{"formula": "orthorhombic Pd₃S (110) on top of monoclinic ScNbO₄ (010)", "xc": "ML-r2SCAN+rVV10 with HSE06 band edges", "remark": "this method failed a lab check", "n-type SBH [eV]": 1.6}